Estimates from a network trained on simulations for possibly hypothetical materials (not simulated directly)

Within ML-HSE06 + spin-orbit coupling, In0.75Ga0.25As0.1875P0.8125/Ge, (001) orientation, at the in-plane lattice constant of InP (remark: this method failed a lab check) is found to have an electron barrier from In0.75Ga0.25As0.1875P0.8125 into Ge of -0.16 eV.

Al0.8125Ga0.1875P/In0.3125Al0.5Ga0.1875As0.25P0.75, (110) orientation, at the in-plane lattice constant of InP was studied in ML-HSE06 + spin-orbit coupling (remark: this method failed a lab check), where its electron barrier from Al0.8125Ga0.1875P into In0.3125Al0.5Ga0.1875As0.25P0.75 equals 0.26 eV.

Hg0.25Zn0.5625Cd0.1875Se0.4375Te0.5625/AlAs0.125Sb0.875, (001) orientation, at the in-plane lattice constant of In0.25Al0.75Sb was studied in ML-HSE06 + spin-orbit coupling (remark: this method failed a lab check), where its electron barrier from Hg0.25Zn0.5625Cd0.1875Se0.4375Te0.5625 into AlAs0.125Sb0.875 equals 0.80 eV.

Within ML-HSE06 + spin-orbit coupling, Al0.4375Ga0.5625P0.6875Sb0.3125/Al0.5Ga0.5As0.5Sb0.5, (001) orientation, at the in-plane lattice constant of Al0.5Ga0.5As (remark: this method failed a lab check) is found to have an electron barrier from Al0.4375Ga0.5625P0.6875Sb0.3125 into Al0.5Ga0.5As0.5Sb0.5 of 0.08 eV.

Within ML-HSE06 + spin-orbit coupling, InAs0.375P0.625/MgSe0.8125Te0.1875, (001) orientation, at the in-plane lattice constant of GaAs (remark: this method failed a lab check) is found to have an electron barrier from InAs0.375P0.625 into MgSe0.8125Te0.1875 of 0.73 eV.

In0.25Ga0.75N/Al0.9375Ga0.0625N, (0001) orientation, at the in-plane lattice constant of GaN was studied in ML-HSE06 + spin-orbit coupling (remark: this method failed a lab check), where its electron barrier from In0.25Ga0.75N into Al0.9375Ga0.0625N equals 1.72 eV.

AlP0.75Sb0.25/In0.25Al0.0625Ga0.6875P, (110) orientation, at the in-plane lattice constant of AlAs0.5P0.5 was studied in ML-HSE06 + spin-orbit coupling (remark: this method failed a lab check), where its electron barrier from AlP0.75Sb0.25 into In0.25Al0.0625Ga0.6875P equals 0.55 eV.

Within ML-HSE06 + spin-orbit coupling, In0.125Al0.875As0.5625Sb0.4375/Hg0.6875Cd0.3125S0.8125Te0.1875, (001) orientation, at the in-plane lattice constant of AlAs0.6875Sb0.3125 (remark: this method failed a lab check) is found to have an electron barrier from In0.125Al0.875As0.5625Sb0.4375 into Hg0.6875Cd0.3125S0.8125Te0.1875 of -1.41 eV.

GaAs/InAs0.375P0.625 on GaAs(001) was studied in ML-HSE06 + spin-orbit coupling (remark: this method failed a lab check), where its electron barrier from GaAs into InAs0.375P0.625 equals -0.30 eV.

In0.1875Al0.8125As/Ge on GaAs(001) was studied in ML-HSE06 + spin-orbit coupling (remark: this method failed a lab check), where its electron barrier from In0.1875Al0.8125As into Ge equals -0.10 eV.

Al0.0625Ga0.9375Sb/Hg0.4375Mg0.5625Se0.8125Te0.1875, (001) orientation, at the in-plane lattice constant of InP was studied in ML-HSE06 + spin-orbit coupling (remark: this method failed a lab check), where its electron barrier from Al0.0625Ga0.9375Sb into Hg0.4375Mg0.5625Se0.8125Te0.1875 equals -0.77 eV.

MgS0.9375Se0.0625/MgS0.8125Se0.1875, (001) orientation, at the in-plane lattice constant of ZnSe was studied in ML-HSE06 + spin-orbit coupling (remark: this method failed a lab check), where its electron barrier from MgS0.9375Se0.0625 into MgS0.8125Se0.1875 equals -0.04 eV.

Within ML-HSE06 + spin-orbit coupling, Si0.71875Ge0.28125/Si0.125Ge0.875 on AlP0.625Sb0.375(001) (remark: this method failed a lab check) is found to have an electron barrier from Si0.71875Ge0.28125 into Si0.125Ge0.875 of 0.47 eV.

Within ML-HSE06 + spin-orbit coupling, Hg0.1875Mg0.8125Te/InAs0.3125P0.6875, (110) orientation, at the in-plane lattice constant of GaAs (remark: this method failed a lab check) is found to have an electron barrier from Hg0.1875Mg0.8125Te into InAs0.3125P0.6875 of -0.18 eV.

CdSe/In0.5625Al0.0625Ga0.375As0.5Sb0.5, (001) orientation, at the in-plane lattice constant of MgSe0.375Te0.625 was studied in ML-HSE06 + spin-orbit coupling (remark: this method failed a lab check), where its electron barrier from CdSe into In0.5625Al0.0625Ga0.375As0.5Sb0.5 equals 0.07 eV.

In0.25Ga0.75P/Zn0.25Mg0.75S on GaAs(001) was studied in ML-HSE06 + spin-orbit coupling (remark: this method failed a lab check), where its electron barrier from In0.25Ga0.75P into Zn0.25Mg0.75S equals 0.19 eV.

Within ML-HSE06 + spin-orbit coupling, Al0.375Ga0.625As0.8125Sb0.1875/Si0.125Ge0.875, (001) orientation, at the in-plane lattice constant of AlAs (remark: this method failed a lab check) is found to have an electron barrier from Al0.375Ga0.625As0.8125Sb0.1875 into Si0.125Ge0.875 of -0.25 eV.

Within ML-HSE06 + spin-orbit coupling, Si0.5625Ge0.4375/Si0.9375Sn0.0625, (001) orientation, at the in-plane lattice constant of Si0.75Ge0.25 (remark: this method failed a lab check) is found to have an electron barrier from Si0.5625Ge0.4375 into Si0.9375Sn0.0625 of -0.19 eV.

In0.75Ga0.25P/InAs0.8125P0.1875 on InP(001) was studied in ML-HSE06 + spin-orbit coupling (remark: this method failed a lab check), where its electron barrier from In0.75Ga0.25P into InAs0.8125P0.1875 equals -0.44 eV.

In0.25Al0.75N/In0.0625Ga0.9375N, (0001) orientation, at the in-plane lattice constant of GaN was studied in ML-HSE06 + spin-orbit coupling (remark: this method failed a lab check), where its electron barrier from In0.25Al0.75N into In0.0625Ga0.9375N equals -0.25 eV.

Within ML-HSE06 + spin-orbit coupling, MgSe0.75Te0.25/ZnTe, (110) orientation, at the in-plane lattice constant of In0.125Ga0.875Sb (remark: this method failed a lab check) is found to have an electron barrier from MgSe0.75Te0.25 into ZnTe of 0.29 eV.

AlAs0.0625Sb0.9375/AlAs0.375Sb0.625, (001) orientation, at the in-plane lattice constant of Al0.875Ga0.125Sb was studied in ML-HSE06 + spin-orbit coupling (remark: this method failed a lab check), where its electron barrier from AlAs0.0625Sb0.9375 into AlAs0.375Sb0.625 equals -0.30 eV.

Within ML-HSE06 + spin-orbit coupling, Zn0.125Cd0.875Se0.625Te0.375/MgTe on CdTe(001) (remark: this method failed a lab check) is found to have an electron barrier from Zn0.125Cd0.875Se0.625Te0.375 into MgTe of 1.48 eV.

Within ML-HSE06 + spin-orbit coupling, Ge/Al0.875Ga0.125As0.3125Sb0.6875, (110) orientation, at the in-plane lattice constant of GaAs (remark: this method failed a lab check) is found to have an electron barrier from Ge into Al0.875Ga0.125As0.3125Sb0.6875 of -0.21 eV.

Within ML-HSE06 + spin-orbit coupling, In0.125Ga0.875As0.125Sb0.875/In0.4375Al0.5625As0.875Sb0.125, (001) orientation, at the in-plane lattice constant of GaSb (remark: this method failed a lab check) is found to have an electron barrier from In0.125Ga0.875As0.125Sb0.875 into In0.4375Al0.5625As0.875Sb0.125 of -0.02 eV.

Within ML-HSE06 + spin-orbit coupling, AlAs0.75Sb0.25/InAs0.3125P0.6875 on InP(001) (remark: this method failed a lab check) is found to have an electron barrier from AlAs0.75Sb0.25 into InAs0.3125P0.6875 of -0.58 eV.

Within ML-HSE06 + spin-orbit coupling, In0.625Al0.1875Ga0.1875As/Si0.59375Ge0.40625, (001) orientation, at the in-plane lattice constant of InP (remark: this method failed a lab check) is found to have an electron barrier from In0.625Al0.1875Ga0.1875As into Si0.59375Ge0.40625 of -0.09 eV.

Within ML-HSE06 + spin-orbit coupling, AlAs0.0625P0.9375/Al0.25Ga0.75P, (001) orientation, at the in-plane lattice constant of GaP (remark: this method failed a lab check) is found to have an electron barrier from AlAs0.0625P0.9375 into Al0.25Ga0.75P of 0.48 eV.

In0.5625Al0.1875Ga0.25P/In0.5Ga0.5P, (001) orientation, at the in-plane lattice constant of GaAs was studied in ML-HSE06 + spin-orbit coupling (remark: this method failed a lab check), where its electron barrier from In0.5625Al0.1875Ga0.25P into In0.5Ga0.5P equals -0.07 eV.

Al0.9375Ga0.0625As/Al0.8125Ga0.1875As0.3125P0.6875, (001) orientation, at the in-plane lattice constant of GaAs was studied in ML-HSE06 + spin-orbit coupling (remark: this method failed a lab check), where its electron barrier from Al0.9375Ga0.0625As into Al0.8125Ga0.1875As0.3125P0.6875 equals -0.26 eV.

InAs0.5625P0.4375/In0.9375Al0.0625As, (110) orientation, at the in-plane lattice constant of ZnSe0.3125Te0.6875 was studied in ML-HSE06 + spin-orbit coupling (remark: this method failed a lab check), where its electron barrier from InAs0.5625P0.4375 into In0.9375Al0.0625As equals -0.09 eV.

In0.8125Ga0.1875As/CdS0.5625Se0.4375 on In0.3125Al0.6875As(110) was studied in ML-HSE06 + spin-orbit coupling (remark: this method failed a lab check), where its electron barrier from In0.8125Ga0.1875As into CdS0.5625Se0.4375 equals 0.04 eV.